Estimated by a model fitted to DFT

When Im-3m Cs(111) on Pmmn TaNi3(001) is calculated with ML-predicted r²SCAN+rVV10, the work of separation W_sep is 1.01 J/m².
We ran ML-predicted r²SCAN+rVV10 on a film of YB₂ (11-20) on ScAl₃ (111) and found that its work of separation W_sep is 2.48 J/m².
We ran ML-predicted r²SCAN+rVV10 on the NaF (110)–Ce (001) interface (remark: this method failed a lab check: a work of adhesion's change between two substrates) and found that its work of separation W_sep is 0.76 J/m².
When the BaO (110)–Pt (001) interface is calculated with ML-predicted r²SCAN+rVV10 (remark: this method failed a lab check: a work of adhesion's change between two substrates), the work of separation W_sep is 1.62 J/m².